Read every value below as a machine-learned estimate of what the stated method would give, not as a calculation or measurement. Some random noise has been added.

The ML-predicted HSE06 result for the pair dissociation energy (energy needed to split the neutral pair into isolated neutral defects) of Ru substituting for Si directly beside an empty Si lattice site in zircon, ZrSiO4 is 2.3 eV.
Turning to the Ni_Si substitutional defect and interstitial Co side by side in 3C-SiC, the ML-predicted HSE06 pair binding energy (energy of the isolated neutral defects minus that of the neutral pair) amounts to 2.7 eV.
At the ML-predicted HSE06 level, the pairwise binding energy for the nearest-neighbour pair of the C-on-Te substitution and Cl occupying one Te site in zinc-blende CdTe (remark: all defects neutral) is about 1.4 eV.
For interstitial Ti adjacent to an interstitial C atom in In2O3, the ML-predicted HSE06 neutral-pair binding energy is 1.40 eV.
What does ML-predicted HSE06 give for the complex binding energy (sum of the two neutral formation energies minus that of the neutral pair) of the F_As substitutional defect paired with Zn substituting for Al at nearest-neighbour distance in zinc-blende AlAs? about 2.43 eV.
The table lists the ML-predicted HSE06 defect-pair binding energy (all species neutral, positive for attraction) for WSe2 (P63/mmc) containing a single Ti interstitial and Br on the Se sublattice as nearest neighbours as about 0.23 eV.
Within ML-predicted HSE06, the binding energy (drop in energy from two distant neutral defects to one neutral pair) for the Ta-on-Zn substitution directly beside one Ta atom in an interstitial position in ZnS comes to 2.4 eV.
The ML-predicted HSE06 pair binding energy (neutral charge states, negative if unbound) for one S atom in place of a host C atom next to Te occupying one C site in 4H-SiC is 0.11 eV.
We report the ML-predicted HSE06 binding energy (energy released when two neutral defects form a neutral pair) for the 1NN complex of Ag at an interstitial site with the Se_O substitutional defect in bixbyite In2O3 as about 0.2 eV.
